Estimates, from a fitted model

For each compound: ML-estimated room-temperature thermal conductivity [W/(m K)]; ML-estimated Debye θ [kelvins]; ML-estimated volume per atom [Å³]
RuOF (Cc) = 7.3 419 11.0
La3Gd3In3Ni3Mo = 5.3 206 24
CrFS = 7.1 385 15.2
Ta₂PdO₆ = 7.0 426 11.8
Cs3Co2As3 = 1.5 148 30
CaMoF6 = 2.6 267 17.7
Hf₃Na₃Sb₄ = 3.9 188 25
SiAg₃P₇ = 1.6 326 19.0
Eu2InO4F = 3.5 349 13.9
Rb₆F₄O = 0.80 206 24
Mg₂Sn₀.₈₄Si₀.₁₆ = 3.9 369 25
Lu₃Cu₂Bi₉O₂₀ = 1.4 270 14.9
HgGeTe₃ = 0.51 148 31
GdSbP = 7.3 258 24
P₂PtO₆ = 9 301 13.4
HfS₅ = 5.1 201 22
ScMnTeCl₂ = 1.8 210 25
CsHg₂I₅ = 0.28 87.4 44
Pr₂Co₁₂As₇ = 2.0 365 14.0
LiSrN = 3.4 372 17.3
Ba₂Na₂AlP₃O₁₂ = 1.5 435 13.0
EuCo₂Si₂Hg₂P₆ = 2.8 311 18.2
Dy0.99Bi0.01VO4 = 7.5 414 13.4
YNiAs = 9 332 18.1